At room temperature the ML-estimated high-frequency dielectric constant of ScBr3 is approximately 3.67.

At room temperature the ML-estimated high-frequency dielectric constant of CuFe$_{4}$P$_{12}$ is approximately 18.3.

At room temperature the ML-estimated high-frequency dielectric constant of H$_{4}$LiN$_{2}$Rb is approximately 2.91.

At room temperature the ML-estimated high-frequency dielectric constant of B$_{4}$H$_{4}$O$_{9}$Rb$_{2}$ is approximately 2.28.